# Machine-learning estimates for materials that may not exist

* Rb2Pd(NbO3)6 [R-3]: ML-HSE06 predicted energy gap 3.20 eV
* CsY(SO4)2 [#187]: ML-HSE06 predicted energy gap 7.22 eV
* Rb3Pb2Cl8 [#2]: ML-HSE06 predicted energy gap 0.13 eV
* MgCr4S8 [#166]: ML-HSE06 predicted energy gap 0.00 eV
* Li2SrHf2N4 [#3]: ML-HSE06 predicted energy gap 2.60 eV
* C2F5Cl3O [#29]: ML-HSE06 predicted energy gap 6.02 eV
* SrHf(BO3)2 [#167]: ML-HSE06 predicted energy gap 6.97 eV
* Gd3ThO6I [#12]: ML-HSE06 predicted energy gap 4.02 eV
* CuGaZrS3 [#63]: ML-DD-RSH-CAM with spin-orbit coupling predicted energy gap 1.28 eV
* Al3InBr4N4 [#14]: ML-HSE06 predicted energy gap 3.35 eV
* antimony(III,V) oxide (SbO2) [#160]: ML-HSE06 predicted energy gap 3.09 eV
* Tl2HgSnI4 [#12]: ML-HSE06 predicted energy gap 1.84 eV